Estimates for ideal, clean interfaces

- film of BiOF(001) [P4/nmm] on CaGa₄O₇(110) [C2/c]: estimated r2SCAN+rVV10 interface separation energy 1.1 J m-2